Predictions of a model fitted to DFT for real and hypothetical materials:

Task: estimate the ML-r2SCAN result for Cs4SrCd3F12 (Im-3m).
Answer: CBM effective mass 0.5 m_0

Q: What does ML-r2SCAN give for a (10-11)-oriented Al1 Cl1 Se2 Te1 Ti1 surface (P-3m1, #164)?
A: The E_vac − EF is 5.8 eV.